Estimates from a network trained on simulations:

We ran ML-r2SCAN+rVV10 and r2SCAN on monoclinic magnesium tungsten oxide (#15) and found that its polaron effective mass m<sub>p</sub>* (holes) is 7.1 m₀.
When orthorhombic CsCuS (#63) is calculated with ML-r2SCAN+rVV10 and r2SCAN, the polaron effective mass m<sub>p</sub>* (holes) is 2.12 m₀.
We ran ML-r2SCAN+rVV10 and r2SCAN on Cd4MnTeSe4 (I-4) and found that its polaron effective mass m<sub>p</sub>* (holes) is 0.96 m₀.
We ran ML-r2SCAN+rVV10 and r2SCAN on trigonal AlSiS<sub>3</sub> (#162) and found that its polaron effective mass m<sub>p</sub>* (holes) is 1.94 m₀.
When orthorhombic Ag<sub>4</sub>GeSe<sub>2</sub>S<sub>2</sub> (#50) is calculated with ML-DFT-r2SCAN, the polaron effective mass m<sub>p</sub>* (holes) is 0.77 m₀.
When orthorhombic BaSrIn<sub>4</sub>Te<sub>4</sub>S<sub>4</sub> (#62) is calculated with ML-r2SCAN+rVV10 and r2SCAN, the polaron effective mass m<sub>p</sub>* (holes) is 1.05 m₀.
When trigonal Ba<sub>3</sub>O<sub>2</sub>S (#164) is calculated with ML-r2SCAN+rVV10 and r2SCAN, the polaron effective mass m<sub>p</sub>* (holes) is 3.36 m₀.
When K3NaZr2Te6 (C2/m) is calculated with ML-r2SCAN+rVV10 and r2SCAN, the polaron effective mass m<sub>p</sub>* (holes) is 0.64 m₀.
When rhombohedral Zn<sub>3</sub>Ga<sub>2</sub>Se<sub>6</sub> (#146) is calculated with ML-DFT-r2SCAN, the polaron effective mass m<sub>p</sub>* (holes) is 1.16 m₀.
We ran ML-DFT-r2SCAN on monoclinic AuSbSi (#14) and found that its polaron effective mass m<sub>p</sub>* (holes) is 0.194 m₀.
We ran ML-DFT-r2SCAN on monoclinic Cd<sub>2</sub>Ge<sub>2</sub>As<sub>3</sub>Sb (#5) and found that its polaron effective mass m<sub>p</sub>* (holes) is 0.149 m₀.
We ran ML-DFT-r2SCAN on monoclinic MgCa<sub>2</sub>O<sub>3</sub> (#9) and found that its polaron effective mass m<sub>p</sub>* (holes) is 8.8 m₀.
We ran ML-DFT-r2SCAN on triclinic C<sub>34</sub>H<sub>22</sub>F<sub>4</sub> (#2) and found that its polaron effective mass m<sub>p</sub>* (holes) is 4.5 m₀.
We ran ML-r2SCAN+rVV10 and r2SCAN on La2Y4TeSe2S6 (P63mc) and found that its polaron effective mass m<sub>p</sub>* (holes) is 1.12 m₀.
When YMg5Ti3CdN9 (P-1) is calculated with ML-DFT-r2SCAN, the polaron effective mass m<sub>p</sub>* (holes) is 1.93 m₀.
We ran ML-r2SCAN+rVV10 and r2SCAN on NbH4C8O6 (P-1) and found that its polaron effective mass m<sub>p</sub>* (holes) is 10.1 m₀.
We ran ML-DFT-r2SCAN on monoclinic BeSnAsP (#9) and found that its polaron effective mass m<sub>p</sub>* (holes) is 0.264 m₀.
When orthorhombic Mg<sub>5</sub>ZnP<sub>4</sub> (#59) is calculated with ML-DFT-r2SCAN, the polaron effective mass m<sub>p</sub>* (holes) is 0.66 m₀.
When cubic KB<sub>5</sub>H<sub>10</sub> (#225) is calculated with ML-r2SCAN+rVV10 and r2SCAN, the polaron effective mass m<sub>p</sub>* (holes) is 10.8 m₀.
When monoclinic Ba<sub>2</sub>As<sub>7</sub>Br (#11) is calculated with ML-r2SCAN+rVV10 and r2SCAN, the polaron effective mass m<sub>p</sub>* (holes) is 1.10 m₀.
When tetragonal MgZn<sub>3</sub>O<sub>4</sub> (#121) is calculated with ML-DFT-r2SCAN, the polaron effective mass m<sub>p</sub>* (holes) is 3.27 m₀.
We ran ML-DFT-r2SCAN on monoclinic C<sub>11</sub>H<sub>13</sub>BrO (#4) and found that its polaron effective mass m<sub>p</sub>* (holes) is 8.7 m₀.
When orthorhombic Sr<sub>3</sub>CrN<sub>4</sub> (#31) is calculated with ML-DFT-r2SCAN, the polaron effective mass m<sub>p</sub>* (holes) is 3.8 m₀.
We ran ML-DFT-r2SCAN on Ca2Y3LuSb4O18 (P21/c) and found that its polaron effective mass m<sub>p</sub>* (holes) is 10.6 m₀.
When CdGa2B2Sb4Se (P1) is calculated with ML-r2SCAN+rVV10 and r2SCAN, the polaron effective mass m<sub>p</sub>* (holes) is 0.264 m₀.
When Ca5Tm8Mg4O21 (I4/m) is calculated with ML-DFT-r2SCAN, the polaron effective mass m<sub>p</sub>* (holes) is 5.9 m₀.
When monoclinic Be<sub>6</sub>WN<sub>6</sub> (#4) is calculated with ML-DFT-r2SCAN, the polaron effective mass m<sub>p</sub>* (holes) is 1.78 m₀.
When trigonal lanthanum oxyselenide (#164) is calculated with ML-DFT-r2SCAN, the polaron effective mass m<sub>p</sub>* (holes) is 2.10 m₀.
When monoclinic Sb<sub>4</sub>O<sub>5</sub>Cl<sub>2</sub> (#14) is calculated with ML-r2SCAN+rVV10 and r2SCAN, the polaron effective mass m<sub>p</sub>* (holes) is 3.52 m₀.
When Cs2SrAs2O7 (C2/c) is calculated with ML-DFT-r2SCAN, the polaron effective mass m<sub>p</sub>* (holes) is 17.9 m₀.
We ran ML-DFT-r2SCAN on monoclinic Cu<sub>2</sub>FeAlTe<sub>2</sub>S<sub>2</sub> (#5) and found that its polaron effective mass m<sub>p</sub>* (holes) is 0.63 m₀.
When tetragonal HoAgTe<sub>2</sub> (#113) is calculated with ML-r2SCAN+rVV10 and r2SCAN, the polaron effective mass m<sub>p</sub>* (holes) is 0.43 m₀.